Surrogate-model predictions

Calculations on the interface between Sb(0001) and O-terminated PdCoO2(0001) (delafossite type) with ML-predicted r2SCAN+rVV10 (remark: this method has passed no lab check, and failed one on pairs that react) yield a work of separation of 1.5 J/m².